Machine-learning estimates for possibly hypothetical materials (not simulated directly).

## ScMgSb<sub>2</sub> [Fm-3m, cubic]
ML-DFT-r2SCAN results
bulk modulus: 59 GPa

## MgAgGe2 [P4/mmm]
ML-DFT-r2SCAN results
bulk modulus: 73 GPa